Machine-learning estimates, not calculations

crystal  functional  ideal work of separation [J m-2]
Pt3Si (11-1) deposited on TiGa3 (112)  estimated r²SCAN+rVV10  3.39